All results below come from a machine-learned surrogate that estimates what the named method would give; none is a calculation or measurement. Some random noise has been added.

The binding energy (neutral pair relative to its separate neutral parts, positive if bound) obtained with ML-estimated HSE06 for a pair of adjacent defects in zinc-blende ZnS comprising one C atom in place of a host Zn atom and an interstitial Ni atom is 3.5 eV.
If ML-estimated r2SCAN is used for Rh(111) bonded to SrHfO3(001) (orthorhombic perovskite structure) with 1.1e15 atoms/cm² of B in between (remark: not checked against measurements), the resulting work of separation (relaxed separated slabs minus the joined interface, per unit area, with the impurity on its preferred side) is 2.3 J/m2.
If you need the pairing energy (isolated neutral defects minus neutral pair, positive if bound) for S on the Se sublattice as a nearest neighbour of one B atom adsorbed on the sheet in monolayer MoSe2, ML-estimated HSE06 gives 0.8 eV.
Result for the 1NN complex of one W atom in place of a host Ge atom with Ru occupying one Ge site in Ge, ML-estimated HSE06 level, binding energy (neutral pair relative to its separate neutral parts, positive if bound): about 1.2 eV.
As for an interstitial Ru atom and one Bi atom in place of a host Si atom in adjacent positions in the SiGe (F-43m) lattice, the binding energy (energy released when two neutral defects form a neutral pair) with ML-estimated HSE06 comes out at 0.0 eV.
As for Se at a site normally held by Si and one Ga atom in place of a host Si atom on neighbouring sites in Si (Fd-3m), the pair binding energy (energy of the isolated neutral defects minus that of the neutral pair) with ML-estimated HSE06 comes out at 2.22 eV.
Next is a pair of adjacent defects in bulk 2H-WSe2 comprising the O_Se substitutional defect and Cd at a site normally held by W, where ML-estimated HSE06 puts the pair binding energy (energy of the isolated neutral defects minus that of the neutral pair) at 0.5 eV.
Note that the ML-estimated r2SCAN+rVV10 work of separation for Ti-ended Ti2AlN(0001) (211 MAX structure) covered first with C at a coverage of 0.20 ML and then with Nb(110) (remark: this method has passed no lab check, and failed one on pairs that react) is 5.1 J/m².
With ML-estimated HSE06, the pair binding energy for W at an interstitial site directly beside a single Cl interstitial in Ge (Fd-3m) (remark: all defects neutral) is about 0.0 eV.
System: the K(110)/Hf-ended aluminium diboride-type HfB2(0001) junction incorporating 1.2e15 atoms/cm² of N (remark: this method has passed no lab check, and failed one on pairs that react); functional: ML-estimated r2SCAN+rVV10; relaxed work of separation (cost per unit area of detaching the film, with the impurity on the more favourable face): about 1.0 J/m².
What does ML-estimated HSE06 give for the binding energy (neutral pair relative to its separate neutral parts, positive if bound) of one Al atom in place of a host Ga atom immediately neighbouring an empty Ga lattice site in GaP (F-43m)? about 0.1 eV.
In the ML-estimated r2SCAN description of a film of Mo(110) on thortveitite-type Y2Si2O7(110) with H at 5.0 atoms per nm² at the interface (remark: not checked against measurements), the relaxed film-substrate work of separation is 0.76 J/m².
This section concerns the Ir(111)/spinel-type ZnGa2O4(001) stack with S at a dose of 2.9e14 cm^-2 between the layers (remark: not checked against measurements), whose relaxed work of separation (cost per unit area of detaching the film, with the impurity on the more favourable face) in ML-estimated r2SCAN is 0.16 J/m2.
For a film of Ce(111) on C54-type TiSi2(111) with P at a coverage of 1.14 ML at the interface (remark: this method has passed no lab check, and failed one on pairs that react), the ML-estimated r2SCAN+rVV10 relaxed separation work is about 0.89 J/m2.
